Machine-learning estimates for known or invented materials (not calculations):

[an ML model of a learned potential] melt-quenched amorphous S0.43As0.23Se0.22Sb0.12: density = 3.70 g cm⁻³
[an ML model of a learned potential] amorphous Ge38Si9Se37Te16: density = 4.53 g cm⁻³
[an ML model of a learned potential] melt-quenched amorphous Ge0.37Sb0.36Se0.27: density = 5.29 g cm⁻³
[an ML model of a learned potential] melt-quenched amorphous Te0.36As0.3Al0.21Ga0.13: density = 4.76 g cm⁻³